compound & symmetry & system & method & electron work function [eV] \\
\hline
cubic iron platinum (FePt) & #221 & (221) surface plane & ML-DFT-PBEsol & 4.8 \\
La2Rh3In & P63/mmc & (10-11) surface & ML-DFT (r2SCAN) & 2.9 \\
Ti6V2N & Fm-3m & (111) surface & ML-DFT (r2SCAN) & 4.4 \\
(010)-oriented orthorhombic Zr$_3$Cu$_4$Ga$_4$ surface & #71 & - & ML-DFT (r2SCAN) & 4.4 \\